At the ML-r2SCAN level, Au₄Hf₇O₁₆ (space group C2/m) shows a vibrational free energy (298 K) of 23 meV/atom.